Approximate values from a learned model for real and hypothetical materials:

[ML-RPBE] SrCa3NiN3 in Pm-3m, (221) surface: oxygen adsorption energy calculated with the RPBE functional = -0.98 eV
[ML-r2SCAN+rVV10] orthorhombic Ta₃N₅(001) covered by rhombohedral CaPdF₆(01-12) (remark: this method failed a lab check): W_sep = 1.52 J m⁻²